Surrogate-model predictions

I-42d CdSnP2(101) on Fm-3m MnO(100) / ML-r²SCAN+rVV10 / work of separation W_sep: 0.82 J/m^2
Cu2GeTe3(010) (Imm2)/Al(100) (Fm-3m) interface / ML-r²SCAN+rVV10 / work of separation W_sep: 1.01 J/m^2
TmIn3(110) (Pm-3m)/Sc5Si3(10-10) (P6_3/mcm) interface / ML-r²SCAN+rVV10 / work of separation W_sep: 2.35 J/m^2
Ce(001) on LiF(001) (rock salt structure) / ML-r²SCAN+rVV10 (remark: this method failed a lab check: a work of adhesion's change between two substrates) / work of separation W_sep: 0.37 J/m^2
TaN(10-10) (P-62m)/Mg4Ta2O9(0001) (P-3c1) interface / ML-r²SCAN+rVV10 (remark: this method failed a lab check: work of separation) / work of separation W_sep: 2.17 J/m^2
TmAu(110) (Pm-3m)/SrMg2Bi2(10-11) (P-3m1) interface / ML-r²SCAN+rVV10 (remark: this method failed a lab check: work of separation) / work of separation W_sep: 1.17 J/m^2
Ti(10-10) (P6_3/mmc)/PbS(111) (Fm-3m) interface / ML-r²SCAN+rVV10 (remark: this method failed a lab check: work of separation) / work of separation W_sep: 2.88 J/m^2
ScB12(100) (Fm-3m)/AlN(11-20) (P6_3mc) interface / ML-r²SCAN+rVV10 (remark: this method failed a lab check: work of separation) / work of separation W_sep: 3.54 J/m^2
Ir2P(100) (Fm-3m)/ThSe(100) (Fm-3m) interface / ML-r²SCAN+rVV10 / work of separation W_sep: 3.88 J/m^2
ScNi2(111) (Fd-3m)/CdSiAs2(110) (I-42d) interface / ML-r²SCAN+rVV10 (remark: this method failed a lab check: work of separation) / work of separation W_sep: 2.46 J/m^2
ZnGa2O4(111) (Fd-3m)/RbDyO2(0001) (R-3m) interface / ML-r²SCAN+rVV10 / work of separation W_sep: 1.38 J/m^2
TiSi2(001) (Fddd)/Cu(111) (Fm-3m) interface / ML-r²SCAN+rVV10 / work of separation W_sep: 2.99 J/m^2
P6/mmm TaB2(10-11) on Pm-3m Cu3Au(111) / ML-r²SCAN+rVV10 / work of separation W_sep: 2.71 J/m^2
LiPd(10-11) (P-6m2)/RuGa2(010) (Fddd) interface / ML-r²SCAN+rVV10 (remark: this method failed a lab check: work of separation) / work of separation W_sep: 2.64 J/m^2
RhSi(110) (P2_13)/LaOF(100) (P4/nmm) interface / ML-r²SCAN+rVV10 (remark: this method failed a lab check: work of separation) / work of separation W_sep: 1.1 J/m^2
Fddd TiGe2(010) on P-3m1 MgAl2C2(0001) / ML-r²SCAN+rVV10 (remark: this method failed a lab check: work of separation) / work of separation W_sep: 1.23 J/m^2
Pmc21 InGaN2(100) [wurtzite (11-20)] on R-3m B6P(01-12) / ML-r²SCAN+rVV10 / work of separation W_sep: 3.53 J/m^2
YNi2(111) (Fd-3m)/HfS3(001) (P2_1/m) interface / ML-r²SCAN+rVV10 (remark: this method failed a lab check: work of separation) / work of separation W_sep: 2.32 J/m^2
AgMg(110)/fluorite-structured ThO2(111) stack / ML-r²SCAN+rVV10 (remark: this method failed a lab check: a work of adhesion's change between two substrates) / work of separation W_sep: 0.84 J/m^2
R-3m NaTmS2(0001) on P63mc CdSe(11-20) / ML-r²SCAN+rVV10 / work of separation W_sep: 0.39 J/m^2
Ba3SnO(110) (Pm-3m)/BaMoO4(001) (I4_1/a) interface / ML-r²SCAN+rVV10 (remark: this method failed a lab check: work of separation) / work of separation W_sep: 0.56 J/m^2
Fm-3m GeTe(100) on R-3m RbHoS2(0001) / ML-r²SCAN+rVV10 / work of separation W_sep: 0.24 J/m^2
Ru2Si(010) (Pnma)/BaF2(110) (Fm-3m) interface / ML-r²SCAN+rVV10 (remark: this method failed a lab check: work of separation) / work of separation W_sep: 0.6 J/m^2
AlAs(110) (F-43m)/Th2N2Te(101) (I4/mmm) interface / ML-r²SCAN+rVV10 / work of separation W_sep: 0.7 J/m^2
Cu3Au(111)/Ga2O3(0001) (corundum type) stack / ML-r²SCAN+rVV10 (remark: this method failed a lab check: a work of adhesion's change between two substrates) / work of separation W_sep: 1.44 J/m^2
Hf3Si2(110) (P4/mbm)/Nb3Pt(110) (Pm-3n) interface / ML-r²SCAN+rVV10 / work of separation W_sep: 5 J/m^2
PdGe(101) (Pnma)/HoRh(110) (Pm-3m) interface / ML-r²SCAN+rVV10 / work of separation W_sep: 2.77 J/m^2
AuZn(100) (Pm-3m)/VB(010) (Cmcm) interface / ML-r²SCAN+rVV10 / work of separation W_sep: 3.46 J/m^2
Ca(111)/Zr-ended orthorhombic perovskite-structured CaZrO3(010) stack / ML-r²SCAN+rVV10 (remark: this method failed a lab check: a work of adhesion's change between two substrates) / work of separation W_sep: 1.38 J/m^2
BaWO4(001) (I4_1/a)/NaHoS2(10-14) (R-3m) interface / ML-r²SCAN+rVV10 / work of separation W_sep: 0.77 J/m^2
BaAg5(11-21) (P6/mmm)/CaZnF4(001) (I4_1/a) interface / ML-r²SCAN+rVV10 (remark: this method failed a lab check: work of separation) / work of separation W_sep: 0.8 J/m^2
P-6m2 MoC(11-20) on Pnma NiSi(111) / ML-r²SCAN+rVV10 / work of separation W_sep: 3.79 J/m^2